Estimates for ideal, clean interfaces

Formula & Functional & Remark & Work of separation W_sep [J/m^2] \\
\hline
P-62m Pt2Ge(10-10) on Pnma Na2S5(011) & estimated r2SCAN+rVV10 & this method failed a lab check: work of separation & 1 \\
Ti(0001) on an YbHg(110) substrate & estimated r2SCAN+rVV10 & - & 2.8 \\